Learned estimates of DFT results for possibly hypothetical materials (not simulated directly):

Sr2CuHgO4 [P4/mmm, No. 123], (103) surface by ML-r2SCAN => γ_surf 0.8 J m⁻²
interface of β-Al0.25In0.5Ga1.25O3 with β-Ga2O3 grown on β-Ga2O3(001) by an ML model of a dielectric-dependent hybrid+SOC (remark: this method failed a lab check) => band offset VBM(β-Al0.25In0.5Ga1.25O3) − VBM(β-Ga2O3) 0.2 eV
lanthanum chromate(V) [I41/a, No. 88] by ML-HSE06 => E_form -2.7 eV atom⁻¹
LaGdY7Sc7As16 [P-6m2, No. 187] by ML-r2SCAN+rVV10 => unscreened plasma frequency 1.6 eV
O2FeZn [Fm-3m] by ML-r2SCAN => G-modulus 55 GPa
Li17TeTa18O36 [P-3m1, No. 164] by ML-HSE06 => estimated band gap 0.7 eV
Y5Sn3 [P63/mcm] by ML-r2SCAN => estimated band gap 0.0 eV
TaNb5Pt2 [P-4m2] by ML-r2SCAN => bulk modulus B 222 GPa
amorphous Zn0.9In0.1O1.05 on monolayer WS2 by ML-r2SCAN with hybrid band edges (remark: a learned potential made the glass; this method failed a lab check) => conduction band discontinuity (barrier for electrons) -0.2 eV
Cd3SeO2 [Fdd2, No. 43] by ML-HSE06 => ε_inf 5.8
Bi2RhSnSe2 [P21, No. 4], (001) surface by ML-r2SCAN => ΔE_F* (r2SCAN) -0.2 eV
amorphous Ag9Se68S23 (at.%) by ML-r2SCAN+rVV10 (remark: a learned potential made the glass) => elastic modulus 16 GPa
GaSiAsSe [P-3m1, No. 164], (10-10) surface by ML-r2SCAN => energy of adsorption of CO (r²SCAN meta-GGA) -0.7 eV
Lu3ZnB4 [P-6m2], (0001) surface by ML-RPBE => RPBE ΔE_ads(*C) 2.0 eV
Ag2SnTeS2 [Imm2, No. 44], N on the S site by ML-DD-RSH-CAM (remark: further charges may be stable) => trap level E_t − E_v (0/-) 0.6 eV
ZnAgTe6Mo6 [P-3m1, No. 164], (10-11) surface by ML-r2SCAN+rVV10 => workfunction 4.9 eV